Source of all values: a machine-learned model estimating the named method's output, not calculations or measurements. Some random noise has been added.

The estimated HSE06 functional places the total complex binding energy (summed formation energies of the neutral constituents minus that of the neutral cluster) for the vacancy-centred As2V cluster in diamond cubic Si (Fd-3m, no. 227) at 3.4 eV.
Going by estimated HSE06, the association energy (neutral defects, positive = bound) for Nb on Ge's site next to interstitial Cl in diamond-cubic Ge (Fd-3m) should be 1.99 eV.
For reference, the estimated HSE06 pairing energy (neutral defects, positive means attraction) for the fluorine–iron complex (F_i–Fe_Si) in silicon is 0.90 eV.
Evaluating the association energy (positive = bound) for neutral defects for sodium on the silicon site complexed with yttrium on the germanium site (Na$_{Si}$–Y$_{Ge}$) in zinc-blende SiGe (F$\bar{4}$3m, cubic, an ordered alloy) with estimated HSE06 gives 3.2 eV.
For a single fluorine interstitial trapped by the dopant-decorated vacancy SeV in Si (remark: all defects neutral), the stepwise interstitial binding energy at the estimated HSE06 level of theory is 2.69 eV.
Estimated HSE06 binding energy of the complex (neutral pair from neutral constituents, isolated defects minus complex) for carbon in an interstitial position complexed with fluorine on the silicon site in zinc blende SiGe (F-43m, No. 216, compositionally ordered alloy): 2.7 eV.
Estimated HSE06 predicts the binding energy (positive if they attract) (between neutral defects) for tantalum at the silicon position next to interstitial nickel in zinc-blende Si₀.₅Ge₀.₅ (#216, alloy with ordered site occupancy) to be 1.1 eV.
We report the estimated HSE06 interstitial trapping energy for the fluorine interstitial added to a single Te3V defect in diamond cubic Si (Fd-3m, #227) (remark: all defects neutral) as about 2.8 eV.
Here the binding energy (positive if they attract) (between neutral defects) for the Ca–Cl complex (Ca_Ge–Cl_Ge) in germanium is given by estimated HSE06 as about 3.03 eV.
Our estimated HSE06 estimate of the interstitial trapping energy for elemental silicon (Si) containing sulfur at an interstitial site attached to the dopant-decorated vacancy C4V (remark: all defects neutral) is about 2.45 eV.
Within the estimated HSE06 approximation, the incremental binding energy (separate cluster and interstitial minus the combined complex, all neutral) for interstitial sodium added to the As2V cluster in elemental silicon takes the value about 2.30 eV.
Using estimated HSE06, we find that the binding energy of the complex for neutral pair from neutral constituents (positive means attraction) for the scandium-hydrogen pair (Sc$_{\mathrm{i}}$–H$_{\mathrm{i}}$) in zinc blende SiGe (No. 216, ordered alloy) is 1.7 eV.
